Values estimated by a neural network for known or invented materials

Task: estimate the ML-r2SCAN+rVV10 result for NdMg2(111) on a hexagonal La(0001) substrate, lattice match 2 (remark: this method failed a lab check).
Answer: work of separation (WoS) 1.75 J/m2

Task: estimate the ML-HSE06 result for the (001) surface of Cu2CdGeSe4 (I-42m) (from the bulk band edges).
Answer: IP 5.27 eV

Task: estimate the ML-r2SCAN result for cubic Cu3Ru (I4_132).
Answer: enthalpy of formation 0.15 eV per atom

Task: estimate the ML-r2SCAN result for monoclinic C11H8FNO (C2) (temp. 300 K).
Answer: lattice thermal conductivity without isotope scattering 1.67 W/m-K

Task: estimate the ML-r2SCAN+rVV10 result for NaSrCdInS4 (P2/m).
Answer: shear modulus G 28.3 GPa

Task: estimate the ML-r2SCAN+rVV10 with HSE06 band edges result for Fe2B(211) on Cu2CdSnTe4(001) (remark: this method failed a lab check).
Answer: Schottky barrier height for electrons 0.25 eV

Task: estimate the ML-r2SCAN result for Sr10Sb2Se7 (Pnnm).
Answer: enthalpy of formation -2.02 eV per atom

Task: estimate the ML-r2SCAN+rVV10 result for Mg4Ti3GeN8 (Pm).
Answer: shear modulus G 94 GPa